Estimates for ideal, clean interfaces

We ran surrogate r2SCAN+rVV10 on a hexagonal CdS(0001)B/rhombohedral InSe(0001) stack and found that its ideal work of separation is 0.38 J/m^2.
When Pm-3m Ti3AlC(100) on Pm-3m BaZrO3(100) is calculated with surrogate r2SCAN+rVV10 (remark: this method failed a lab check: work of separation), the ideal work of separation is 3.36 J/m^2.
We ran surrogate r2SCAN+rVV10 on a cubic InP(110)/orthorhombic BiInO3(100) stack and found that its ideal work of separation is 1.22 J/m^2.
We ran surrogate r2SCAN+rVV10 on a hexagonal Mg(10-10)/trigonal TiSe2(0001) stack and found that its ideal work of separation is 1.07 J/m^2.
We ran surrogate r2SCAN+rVV10 on an orthorhombic ScGe2(010)/monoclinic Ta2O5(110) stack (remark: this method failed a lab check: work of separation) and found that its ideal work of separation is 1.72 J/m^2.
We ran surrogate r2SCAN+rVV10 on a cubic AlAs(110)/orthorhombic Sc2Se3(001) stack and found that its ideal work of separation is 1.24 J/m^2.
We ran surrogate r2SCAN+rVV10 on a hexagonal Dy(10-11)/C15 PrMg2(100) stack and found that its ideal work of separation is 2.05 J/m^2.
When Pm-3m LaCd(111) on P-3m1 SrZn2P2(0001) is calculated with surrogate r2SCAN+rVV10 (remark: this method failed a lab check: work of separation), the ideal work of separation is 1.7 J/m^2.
When a β-Mo2N(100)/trigonal Ta2C(01-11) stack is calculated with surrogate r2SCAN+rVV10, the ideal work of separation is 4.32 J/m^2.
When I41/amd YSi2(001) on I-42d CdSnP2(100) is calculated with surrogate r2SCAN+rVV10 (remark: this method failed a lab check: work of separation), the ideal work of separation is 1.21 J/m^2.
We ran surrogate r2SCAN+rVV10 on Fe(110) on PdSi(111) (MnP structure) (remark: this method has passed no lab check, and failed one on pairs that react) and found that its ideal work of separation is 3.7 J/m^2.
We ran surrogate r2SCAN+rVV10 on a cubic YB12(110)/cubic Ca(110) stack and found that its ideal work of separation is 2.81 J/m^2.